At the ML-r2SCAN+rVV10 with HSE06 band edges level, the W(110)/WO₃(010) interface shows an n-type Schottky barrier height of -0.1 eV.
At the ML-r2SCAN+rVV10 with HSE06 band edges level, the Sb(0001)/SrMoO₄(112) interface shows an n-type Schottky barrier height of 1.3 eV.
At the ML-r2SCAN+rVV10 with HSE06 band edges level, the Mo(110)/baddeleyite-type ZrO₂(111) interface shows an n-type Schottky barrier height of 1.2 eV.
At the ML-r2SCAN+rVV10 with HSE06 band edges level, the Y(0001)/Ta₃N₅(110) interface shows an n-type Schottky barrier height of 0.2 eV.